Approximate values: calculated results with some random noise added.

System: the Al–vacancy pair moving on the Zr sublattice in monoclinic zirconia (P2$_{1}$/c, q=-5) (remark: The guest and the vacancy have formal charges of one sign, so they may repel, and be kept together only by the definition); functional: approximate DFT-r2SCAN; barrier to migration in the [0 0 1] direction: 1.69 eV.
Next is the Al–vacancy pair moving on the W sublattice in tungsten, where approximate DFT-r2SCAN puts the E$_{m}$ (3D) at about 2.70 eV.
System: In migration by the vacancy mechanism in Ir (Fm-3m, fcc, on Ir's site, paired with a vacancy of Ir); functional: approximate DFT-r2SCAN; E$_{m}$ (3D): about 3.19 eV.
Applied to migration of the He interstitial in magnesium oxide (q=0), approximate DFT-r2SCAN gives the E$_{m}$ (3D) as about 1.05 eV.
For the barrier to migration in the [0 0 1] direction for migration of the Sn interstitial in zircon-type ZrSiO$_{4}$ (I4$_{1}$/amd, q=0), the approximate DFT-r2SCAN value is 0.41 eV.
For migration of the Ru interstitial in rutile germanium dioxide (P4$_{2}$/mnm, q=+2), approximate DFT-HSE06 gives the barrier to migration in the [1 0 0] direction as 2.9 eV.
The predicted E$_{m}$ (3D) for migration of the N interstitial in zincblende boron arsenide (F$\bar{4}$3m, q=-1), using approximate DFT-r2SCAN, is about 1.97 eV.
The approximate DFT-r2SCAN data give the E$_{m}$ (3D) for migration of the K interstitial in diamond-cubic carbon (Fd$\bar{3}$m, q=+1) as about 2.69 eV.
When the Mg–vacancy pair moving on the Y sublattice in bixbyite yttrium oxide (Ia$\bar{3}$, q=-4) (remark: The guest and the vacancy have formal charges of one sign, so they may repel, and be kept together only by the definition) is treated with approximate DFT-HSE06, the E$_{m}$ (3D) is 2.8 eV.
The barrier to migration in the [0 0 1] direction obtained with approximate DFT-r2SCAN for Br migration by the interstitial mechanism in SiO2 (P3221, α-quartz, charge +1) is 0.67 eV.
For a system consisting of migration of the Cl interstitial in α-quartz germanium dioxide (P3$_{1}$21, q=+1), the approximate DFT-HSE06 barrier to migration in the [0 0 1] direction is about 1.60 eV.
System: migration of the In interstitial in aluminum arsenide (q=+1); functional: approximate DFT-HSE06; E$_{m}$ (3D): 1.27 eV.
At the approximate DFT-r2SCAN level, the barrier to migration in the [1 0 1] direction for migration of the Fe interstitial in monoclinic zirconia (P2$_{1}$/c, q=+3, unpaired electrons: 3) (remark: If the spin changes on the way, to 5 unpaired electrons, the barrier in r2SCAN could be as low as 2.87 eV; If the spin changes on the way, to 5 unpaired electrons, the barrier in HSE06 could be as low as 2.59 eV) is 3.5 eV.
Applied to migration of the Cr interstitial in garnet YAG (Ia$\bar{3}$d, q=+3, unpaired electrons: 3), approximate DFT-HSE06 gives the E$_{m}$ (3D) as 1.36 eV.
Modelling As migration by the interstitial mechanism in Al2O3 (C2/m, θ-phase, charge -1) with approximate DFT-r2SCAN, one finds that the barrier to migration in the [0 1 0] direction is about 0.2 eV.
For migration of the Mo interstitial in bulk 2H-tungsten disulfide (P6$_{3}$/mmc, q=0) (remark: r2SCAN's barrier changed by -0.24 eV from the smaller supercell to the larger, so it may not be converged in the cell's size; In r2SCAN, at the lowest form or the saddle, the supercell's whole layers have slid past each other by 0.3 Å, which one atom in a real crystal can't cause, so the real barrier may differ), the (0 0 1) in-plane migration barrier expected from approximate DFT-r2SCAN is 0.7 eV.
Note that the approximate DFT-HSE06 (0 0 1) in-plane migration barrier for S migration by the vacancy mechanism in ZnO (P63mc, wurtzite, on O's site, paired with a vacancy of O, charge +2) is about 1.55 eV.
